Surrogate-model predictions

When the InTaO4(010)–Cu(111) interface is calculated with ML-estimated r2SCAN+rVV10 (remark: this method failed a lab check: a work of adhesion's change between two substrates), the interface separation energy is 1.38 J m⁻².

We ran ML-estimated r2SCAN+rVV10 on the Fm-3m Pd(110)/P21/c SrBiO3(010) interface (remark: this method failed a lab check: work of separation) and found that its work of separation per unit area is 1.8 J m⁻².

When the Pnma TiSi(001)/C2/c Cu6Sn5(001) interface is calculated with ML-estimated r2SCAN+rVV10, the work of separation per unit area is 2.37 J m⁻².

When the Im-3m V(100)/Fm-3m Co2MnGa(110) interface is calculated with ML-estimated r2SCAN+rVV10, the work of separation per unit area is 4.52 J m⁻².

When the Pnma Co2Si(001)/Im-3m Nb(110) interface is calculated with ML-estimated r2SCAN+rVV10, the work of separation per unit area is 4.45 J m⁻².

We ran ML-estimated r2SCAN+rVV10 on the Cmcm SrSn(001)/P63/mmc Co(0001) interface and found that its work of separation per unit area is 1.89 J m⁻².

We ran ML-estimated r2SCAN+rVV10 on Pm-3m YMg(100) on P-4m2 CdZnTe2(001) [zincblende (100)] (remark: this method failed a lab check: work of separation) and found that its work of separation per unit area is 1.92 J m⁻².

When the Fm-3m TiN(100)/Fm-3m PaN(111) interface is calculated with ML-estimated r2SCAN+rVV10, the work of separation per unit area is 2.83 J m⁻².

We ran ML-estimated r2SCAN+rVV10 on P6/mmm AlB2(0001) on Pm-3m ErMg(100) and found that its work of separation per unit area is 3.9 J m⁻².

When the WO2(111)–Y(0001) interface is calculated with ML-estimated r2SCAN+rVV10 (remark: this method has passed no lab check, and failed one on pairs that react), the interface separation energy is 2.78 J m⁻².

When the P6/mmm NbB2(10-11)/Cmcm YGe(010) interface is calculated with ML-estimated r2SCAN+rVV10, the work of separation per unit area is 2.69 J m⁻².

We ran ML-estimated r2SCAN+rVV10 on the Pm-3m TbHg(111)/R-3c Ni3C(01-12) interface and found that its work of separation per unit area is 3.63 J m⁻².

When the ZrC(110)–Ni(001) interface is calculated with ML-estimated r2SCAN+rVV10 (remark: this method has passed no lab check, and failed one on pairs that react), the interface separation energy is 4.62 J m⁻².

When the Fm-3m PtSn2(110)/Fm-3m Au(100) interface is calculated with ML-estimated r2SCAN+rVV10, the work of separation per unit area is 1.91 J m⁻².

When the P63/mmc WS2(0001)/R-3m LiCoO2(0001) interface is calculated with ML-estimated r2SCAN+rVV10, the work of separation per unit area is 0.47 J m⁻².

When the I41/amd Mo2N(101)/I4/mcm Ta2Ni(211) interface is calculated with ML-estimated r2SCAN+rVV10, the work of separation per unit area is 5.76 J m⁻².